{"formula": "In3Ge4Si2", "sg": "C2/m", "xc": "ML-r²SCAN", "ε_2 at 1 eV excluding the intraband (Drude) term": 19}
{"formula": "CePt6O8Br", "sg": "Fm-3m", "xc": "ML-r²SCAN", "ε_2 at 1 eV excluding the intraband (Drude) term": 3.6}
{"formula": "ScAgGa", "sg": "Imm2", "xc": "ML-r²SCAN", "ε_2 at 1 eV excluding the intraband (Drude) term": 33}
{"formula": "PdRh6Mg2", "sg": "Immm", "xc": "ML-r²SCAN", "ε_2 at 1 eV excluding the intraband (Drude) term": 69}
{"formula": "Au8MgIn2", "sg": "Immm", "xc": "ML-r²SCAN", "ε_2 at 1 eV excluding the intraband (Drude) term": 40}
{"formula": "ScTi12Ge2Pt", "sg": "Pm-3", "xc": "ML-r²SCAN", "ε_2 at 1 eV excluding the intraband (Drude) term": 51}
{"formula": "In2Ga2Te", "sg": "R-3m", "xc": "ML-r²SCAN", "ε_2 at 1 eV excluding the intraband (Drude) term": 41}
{"formula": "PtRh2P4", "sg": "Immm", "xc": "ML-r²SCAN", "ε_2 at 1 eV excluding the intraband (Drude) term": 18}
{"formula": "EuPt4Ge12", "sg": "Im-3", "xc": "ML-r²SCAN", "ε_2 at 1 eV excluding the intraband (Drude) term": 42}
{"formula": "MnAu8Al2", "sg": "P-1", "xc": "ML-r²SCAN", "ε_2 at 1 eV excluding the intraband (Drude) term": 46}
{"formula": "Mn2Co2Ir", "sg": "Cmme", "xc": "ML-r²SCAN", "ε_2 at 1 eV excluding the intraband (Drude) term": 37}
{"formula": "CoPd6Cu", "sg": "P4/mmm", "xc": "ML-r²SCAN", "ε_2 at 1 eV excluding the intraband (Drude) term": 44}